ML-r²SCAN+rVV10 with HSE06 band edges gives a ZrSiO4(100)/CoCr2O4(100) stack a hole barrier from ZrSiO4 into CoCr2O4 of -1.82 eV.
ML-r2SCAN gives the Cu(Te) alloy at 400 K a ΔG_seg at grain boundaries of -0.97 eV.
ML-r2SCAN gives Sr2P2O2Se3 in C2/m, monoclinic a shear modulus of 17.4 GPa.
an ML model of the study of adsorption in HSE06+D4 (starting from r²SCAN+rVV10's structures) predicts that the (111) surface of BaRu2Al2 in Fddd has an adsorption energy of sulfur from HSE06 with the D4 dispersion correction of -2.74 eV.
ML-r²SCAN+rVV10 with HSE06 band edges gives ML Bi2Se3 on a Cu(100) electrode (remark: this method failed a lab check) an n-SBH of -0.80 eV.
an ML model of the study of a defect (r²SCAN, against HSE06's band edges, with one trapped carrier's self-interaction removed) gives H(i) in Mg15SnTe16 in I-43m, cubic (remark: further charges may be stable) a defect formation energy for a midgap Fermi level, minimized over the allowed atomic chemical potentials of 1.14 eV.
ML-DD-RSH-CAM with spin-orbit coupling predicts that Sr2MoO5 in I4cm has a predicted electronic band gap of 5.82 eV.
ML-r²SCAN+rVV10 predicts that Tl(0001) on SiC(110) (zinc blende structure) (remark: this method failed a lab check) has a reversible work per unit area to separate the interface into two free surfaces of 1.34 J/m².
ML-r²SCAN+rVV10 with HSE06 band edges gives V(S) in BaSe2S in P2_1, monoclinic (growth conditions giving the lowest defect formation energy) (remark: further charges may be stable) a defect formation energy with E_F halfway between the VBM and CBM of 0.68 eV.
ML-r2SCAN gives the (001) surface of Ru3Pd7 in C2/m a work function of 4.79 eV.
ML-r2SCAN predicts that an amorphous SiO2/HfO2 stack with an oxide layer whose cations are 50% gadolinium and 50% lanthanum (remark: a learned potential made the glass; this method failed a lab check; the HfO2 is largely crystalline) has a Vth change of -0.561 V.
ML-r2SCAN gives the (111) facet of Cr3MnAs8 in Pm, monoclinic a surface energy γ of 0.94 J/m².